Formula  Space group  Theory  Remark  Predicted band-gap energy [eV]
(H<sub>3</sub>O)Cd(HCl)Cl<sub>2</sub>F  C2/m  ML-DFT-HSE06  -  5.00
Ca<sub>3</sub>CeSeO<sub>7</sub>  Cc  ML-DD-RSH-CAM with spin-orbit coupling  -  4.24
SrCu4P2F13  Im-3m  ML-DFT-HSE06  -  0.00
ZnRh<sub>2</sub>RuO<sub>6</sub>  P2<sub>1</sub>  ML-DFT-HSE06  -  1.51
ZnCdGe2Sb4  P21  ML-HSE06+D3  -  0.42
Sr2InHO3  P4/nmm  ML-DFT-HSE06  -  3.39
Cs<sub>4</sub>SnF<sub>3</sub>  Pbcm  ML-DFT-HSE06  -  1.51
Bi<sub>2</sub>Cu<sub>2</sub>O<sub>2</sub>AtS  P4mm  ML-DFT-HSE06  -  0.05
orthorhombic Zn4CdSnPbO8  Pnc2  ML-G0W0 with spin-orbit coupling  -  2.82
Ni<sub>4</sub>O<sub>11</sub>H<sub>6</sub>  C2  ML-DFT-HSE06  -  1.67
SrAg<sub>2</sub>Te<sub>2</sub>  P-1  ML-DFT-HSE06  -  1.61
Cs<sub>2</sub>LiAsO<sub>4</sub>  Cmc2<sub>1</sub>  ML-DFT-HSE06  -  5.72
RbK(OH)<sub>2</sub>  P2<sub>1</sub>  ML-DFT-HSE06  -  5.53
TlBF<sub>6</sub>  R-3  ML-DFT-HSE06  -  4.99
Li<sub>3</sub>Mg<sub>2</sub>ZnAs<sub>3</sub>  I-4m2  ML-DFT-HSE06  -  1.80
Ba<sub>2</sub>CaH<sub>6</sub>  Fm-3m  ML-DFT-HSE06  -  3.20
SrHgO<sub>2</sub>  I4<sub>1</sub>/amd  ML-DFT-HSE06  -  2.86
Ag<sub>2</sub>Mn<sub>2</sub>I<sub>5</sub>  P2<sub>1</sub>/m  ML-DFT-HSE06  -  3.16
MgCdCr4O8  F-43m  ML-DFT-HSE06  -  4.22
MgTl<sub>3</sub>ZnAsS<sub>5</sub>  P1  ML-DD-RSH-CAM with spin-orbit coupling  -  1.79
BaUTe<sub>4</sub>  C2/m  ML-DFT-HSE06  -  0.00
SrNpSc<sub>3</sub>Sb<sub>9</sub>O<sub>22</sub>  R-3  ML-G0W0 with spin-orbit coupling  -  3.48
Cs<sub>2</sub>SrAt<sub>2</sub>Cl<sub>2</sub>  I4/mmm  ML-DFT-HSE06  -  4.43
C<sub>14</sub>H<sub>13</sub>NOS  P2<sub>1</sub>  ML-DFT-HSE06  -  3.87
K<sub>2</sub>NaAmCl<sub>6</sub>  Fm-3m  ML-DFT-HSE06  -  3.02
Pu<sub>2</sub>O<sub>2</sub>N<sub>5</sub>  Cmmm  ML-DFT-HSE06  -  0.00
AgInZrS<sub>3</sub>  Cmcm  ML-DFT-HSE06  -  0.98
Na<sub>11</sub>Zn<sub>2</sub>O<sub>8</sub>  Pmm2  ML-DFT-HSE06  -  0.84
samarium chromite  R-3  ML-DFT-HSE06  4f levels left out  4.62
BaTaNbO6  C2/c  ML-DFT-HSE06  -  5.34
TlHgP<sub>2</sub>F<sub>9</sub>  P-1  ML-DFT-HSE06  -  5.22
BaCaLaBiO<sub>6</sub>  Pc  ML-DD-RSH-CAM with spin-orbit coupling  -  5.16